Compound, Symmetry, Method, Remark, Result
Ti3Fe2Pt2, Ama2, ML-r²SCAN, -, resistivity ρ at 300 K 55 uOhm cm
VRhIr6, Immm, ML-r²SCAN, -, estimated band gap 0.00 eV
(ZrO2)0.35(PbO)0.34(ZnO)0.31 glass, -, ML-r²SCAN with HSE06's shift, a learned potential made the glass; this method failed a lab check, estimated Tauc gap 3.25 eV
PbTeO3, I4/m, ML-r²SCAN+U, -, estimated band gap 2.89 eV
amorphous Sb18Ga30Se52, -, ML-r²SCAN, a learned potential made the glass, static relative permittivity εr 17.1
CaNdTe2, P4/mmm, ML-r²SCAN+rVV10, -, E_f -1.79 eV/atom
crystalline AgRu–a-HfO2 interface, -, ML-r²SCAN, a learned potential made the glass; this method failed a lab check, effective work function 4.33 eV
GaSb2I, I2_12_12_1, ML-r²SCAN, -, modulus of rigidity (G) 11.2 GPa
CdGa2SiN4, I-42m, ML-r²SCAN+rVV10, -, "isotopically pure average lattice thermal conductivity at room temperature (r2SCAN, BTE) 49 W m-1 K-1"
(011)-oriented CaScZnRh surface, Pnma, an ML model of the study of adsorption in HSE06 (starting from r²SCAN's structures), -, HSE06 ΔE_ads(H) -0.69 eV
EuYCuSeS2, Cmcm, ML-r²SCAN, -, effective mass of electrons 0.74 m_e
(In2O3)0.399(ZnO)0.238(WO3)0.224(SnO2)0.14 glass, -, ML-r²SCAN+rVV10, a learned potential made the glass, gravimetric density 6.80 g/cm³